BGa2N3 (Pnma) was studied in ML-HSE06, where its electronic permittivity equals 4.89.

NaSrZrSbO<sub>6</sub> (F-43m) was studied in ML-r2SCAN, where its electronic permittivity equals 3.86.